A fitted model's guesses (not calculations)

Within ML-r2SCAN+rVV10, orthorhombic BaGeO2S [Cmcm] is found to have an estimated energy gap of 3.3 eV.
Within ML-r2SCAN with HSE06 band edges, the Sr_{Pu} defect in monoclinic Sr2CaPuO6 [P21/c] (remark: further charges may be stable) is found to have a trap level Et − Ev (0/−) of 0.8 eV.
K2AmCa6O12 [R-3] was studied in ML-DFT (r2SCAN), where its electron effective mass equals 24 m₀.
the AgNbO3–KNbO3 heterointerface on a (001) KNb0.25Sb0.75O3 substrate was studied in an ML model of a dielectric-dependent hybrid + SOC (remark: this method failed a lab check), where its hole barrier from the first layer into the second layer equals 0.7 eV.
Within ML-DFT (r2SCAN), the La_Mg + Mg_La antisite pair in tetragonal LaMgTaO5 [P4/nmm] (charge: 0) is found to have a formation energy of a pair of neighbouring anti-site defects of 2.4 eV.
the crystalline AuPt/a-HfO2 interface was studied in ML-DFT (r2SCAN) (remark: a learned potential made the glass), where its rigid work of separation equals 1.0 J/m2.
monoclinic Rh2SnTe [P21] was studied in ML-r2SCAN+rVV10, where its ħω_p equals 2.2 eV.
Within ML-DFT (r2SCAN), trigonal Eu2LuS3 [P-3m1] is found to have a ħω_p of 1.3 eV.